Q: What does ML-DFT (r2SCAN) give for Y5Sc6BiSb6Te4 (space group R-3m)?
A: The shear modulus is 39.7 GPa.

Task: estimate the ML-DFT (r2SCAN) result for the (001) surface of ZrGa3 (space group I4/mmm).
Answer: work function 4.13 eV

Task: estimate the ML-r2SCAN and r2SCAN+rVV10 result for SnGe7Se8 (space group R3m).
Answer: electronic permittivity 18.9

Q: What does ML-r2SCAN+rVV10 with HSE06 band edges give for Tl(0001) deposited on β-YF3-structured YF₃(001)?
A: The electron barrier is 3.84 eV.

Q: What does ML-r2SCAN+rVV10 give for the (001) surface of Sr5Pd2O2 (space group P4/mmm)?
A: The surface energy is 0.61 J/m2.

Q: What does ML-DFT (r2SCAN) give for the (10-13) surface of ZrNiAs (space group P-6m2)?
A: The surface energy is 1.67 J/m2.

Q: What does ML-DD-RSH-CAM give for a neodymium-on-cadmium substitution (Nd_Cd) in cadmium(II) telluride (space group P6₃mc, no. 186) (remark: further charges may be stable; 4f levels left out)?
A: The transition level above valence band (+1/0) is 2.01 eV.

Q: What does ML-DFT (r2SCAN) give for CaBi₂SiO₆ (space group P4₂/mcm, no. 132)?
A: The hole mass is 1.31 m_e.